A fitted model's guesses for real and hypothetical materials (not calculations):

At the ML model of the study of a defect (r2SCAN, against HSE06's band edges, with one trapped carrier's self-interaction removed) level, Al at the Si position (Al_Si) in Si4TeSe7 [P2, no. 3] (remark: further charges may be stable) shows a mid-gap defect formation energy in the most favourable chemical-potential limit of 0.02 eV.
At the ML model of the study of a defect (r2SCAN, against HSE06's band edges) level, H in an interstitial position (H_i) in bismuth orthotantalate (BiTaO4) [Pnna, no. 52] (remark: further charges may be stable) shows a mid-gap defect formation energy in the most favourable chemical-potential limit of 0.17 eV.
According to ML-r2SCAN with HSE06 band edges, Ge at the Ti position (Ge_Ti) in titanium pyroarsenate (TiAs2O7) [C2/c, no. 15] (at the allowed chemical potentials that minimize its formation energy) (remark: further charges may be stable) has a defect formation energy with EF halfway between the VBM and CBM of 0.34 eV.
At the ML-r2SCAN+rVV10 with HSE06 band edges level, a vacant Te site (Va_Te) in Na2BiScTe4 [P2/m, no. 10] (at the allowed chemical potentials that minimize its formation energy) (remark: further charges may be stable) shows a defect formation energy with EF halfway between the VBM and CBM of 1.62 eV.
According to ML-r2SCAN+rVV10 with HSE06 band edges, interstitial Mn in Bi3MnS6 [P21/m] (in the growth that favours it most) (remark: further charges may be stable) has a defect formation energy with EF halfway between the VBM and CBM of 0.18 eV.
At the ML model of the study of a defect (r2SCAN, against HSE06's band edges) level, Al at the Ge position (Al_Ge) in Ba4Zn4Ge19 [R3, no. 146] (remark: further charges may be stable) shows a mid-gap defect formation energy in the most favourable chemical-potential limit of 0.17 eV.
At the ML-r2SCAN+rVV10 with HSE06 band edges level, a vacant Ca site (Va_Ca) in CaMgTe2 [P3m1, no. 156] (at the allowed chemical potentials that minimize its formation energy) (remark: further charges may be stable) shows a defect formation energy with EF halfway between the VBM and CBM of 0.95 eV.
According to an ML model of the study of a defect (r2SCAN+rVV10, against HSE06's band edges), H in an interstitial position (H_i) in GeAsSe [Pnna, no. 52] (remark: further charges may be stable) has a mid-gap defect formation energy in the most favourable chemical-potential limit of 1.41 eV.
According to ML-r2SCAN with HSE06 band edges, interstitial Al in Si2(CN2)N2 [Aea2] (in the growth that favours it most) (remark: further charges may be stable) has a defect formation energy with EF halfway between the VBM and CBM of 5.14 eV.
According to ML-r2SCAN with HSE06 band edges, Ni at the Ta position (Ni_Ta) in Ra2GaTaO6 [Fm-3m, no. 225] (at the allowed chemical potentials that minimize its formation energy) (remark: further charges may be stable) has a defect formation energy with EF halfway between the VBM and CBM of 0.03 eV.
At the ML-r2SCAN with HSE06 band edges level, a Zn-on-Si antisite defect (Zn_Si) in wurtz-stannite Ag2ZnSiS4 (at the allowed chemical potentials that minimize its formation energy) (remark: further charges may be stable) shows a defect formation energy with EF halfway between the VBM and CBM of 0.88 eV.
According to ML-r2SCAN with HSE06 band edges, C on Si's site in Ba2Si3O8 [P21] (in the growth that favours it most) (remark: further charges may be stable) has a defect formation energy with EF halfway between the VBM and CBM of 2.27 eV.
According to ML-r2SCAN+rVV10 with HSE06 band edges, Sr at the Cs position (Sr_Cs) in CsSeO2F [C2, no. 5] (at the allowed chemical potentials that minimize its formation energy) (remark: further charges may be stable) has a defect formation energy with EF halfway between the VBM and CBM of 1.27 eV.
At the ML model of the study of a defect (r2SCAN, against HSE06's band edges) level, Ni in an interstitial position (Ni_i) in Cu5(BO3)Se [C2/m, no. 12] (remark: further charges may be stable) shows a mid-gap defect formation energy in the most favourable chemical-potential limit of 2.06 eV.
At the ML-r2SCAN with HSE06 band edges level, Li at the Sr position (Li_Sr) in monoclinic strontium metaniobate (at the allowed chemical potentials that minimize its formation energy) (remark: further charges may be stable) shows a defect formation energy with EF halfway between the VBM and CBM of 1.12 eV.
At the ML-r2SCAN with HSE06 band edges level, the La self-interstitial (La_i) in lanthanum tungsten nitride (LaWN3) [C2/c, no. 15] (at the allowed chemical potentials that minimize its formation energy) (remark: further charges may be stable) shows a defect formation energy with EF halfway between the VBM and CBM of 1.07 eV.
At the ML-r2SCAN+rVV10 with HSE06 band edges level, O at the Se position (O_Se) in Bi4Se3S3 [Pmc21, no. 26] (at the allowed chemical potentials that minimize its formation energy) (remark: further charges may be stable) shows a defect formation energy with EF halfway between the VBM and CBM of 0.70 eV.
According to ML-r2SCAN+rVV10 with HSE06 band edges, Si on P's site in GeP2 [Pbam] (in the growth that favours it most) (remark: further charges may be stable) has a defect formation energy with EF halfway between the VBM and CBM of 1.33 eV.
According to an ML model of the study of a defect (r2SCAN, against HSE06's band edges), Pd at the Ga position (Pd_Ga) in Ga3AlP4 [I-42m, no. 121] (remark: further charges may be stable) has a mid-gap defect formation energy in the most favourable chemical-potential limit of 2.10 eV.
According to an ML model of the study of a defect (r2SCAN, against HSE06's band edges), F at the O position (F_O) in bismuth orthophosphate (BiPO4) [Pnna, no. 52] (remark: further charges may be stable) has a mid-gap defect formation energy in the most favourable chemical-potential limit of -0.03 eV.
According to ML-r2SCAN with HSE06 band edges, the Cd self-interstitial (Cd_i) in KBe2NbCd3O8 [C2/c, no. 15] (at the allowed chemical potentials that minimize its formation energy) (remark: further charges may be stable) has a defect formation energy with EF halfway between the VBM and CBM of 1.28 eV.
According to ML-r2SCAN+rVV10 with HSE06 band edges, Li at the Mg position (Li_Mg) in MgCd4Te5 [I-4m2, no. 119] (at the allowed chemical potentials that minimize its formation energy) (remark: further charges may be stable) has a defect formation energy with EF halfway between the VBM and CBM of 0.17 eV.
At the ML-r2SCAN with HSE06 band edges level, Al at the Mg position (Al_Mg) in BiMgVO5 [P21/c, no. 14] (at the allowed chemical potentials that minimize its formation energy) (remark: further charges may be stable) shows a defect formation energy with EF halfway between the VBM and CBM of -0.27 eV.